According to ML-r2SCAN + spin-orbit coupling, tetragonal FeCrO$_{2}$ (#122) has a conduction spin splitting coefficient α of 0.0449 eV Å. At the ML-r2SCAN+rVV10 level, triclinic N$_{10}$H$_{10}$F$_{6}$O (#2) shows a distance to the next valence band of 0.026 eV. At the ML-r2SCAN level, Ca9Sc18InSn20 (R-3m) shows a reflectance (550 nm) of 47.6 %. According to ML-r2SCAN, rhombohedral BaNi$_{12}$Pt$_{6}$ (#166) has a width of hyperbolic range of 0.000 eV. According to ML-r2SCAN, Sr2EuReO6 (Fm-3m) has a resistivity times mean free path of 42.0 ×10⁻¹⁶ Ω m². At the ML-r2SCAN+rVV10 and r2SCAN level, orthorhombic SrBi$_{2}$Te$_{4}$ (#66) shows an electron Frohlich coupling of 0.64. At the ML-r2SCAN level, monoclinic Hf$_{2}$ZrNi$_{3}$PdSn$_{4}$ (#6) shows a lowest plasma frequency of 1.12 eV. According to ML-r2SCAN, tetragonal Rb$_{3}$NiH$_{5}$ (#127) has a distance to the next valence band of 0.001 eV. At the ML-r2SCAN+rVV10 with HSE06 band edges level, P213 RhSi(110) on Fm-3m K2SiF6(110) (remark: this method failed a lab check) shows a hole barrier of 6.34 eV. According to ML-r2SCAN, tetragonal Y$_{2}$MoIr$_{2}$ (#99) has a states at the Fermi level of 0.688 per eV per atom. According to ML-r2SCAN and HSE06, triclinic La$_{6}$Sc$_{2}$PdRu$_{2}$O$_{18}$ (#2) has a total infrared intensity of 32629 km/mol. According to ML-HSE06, of the electrons alone, at long wavelengths, SrThO3 (Cmcm) has a refractive index of 1.92.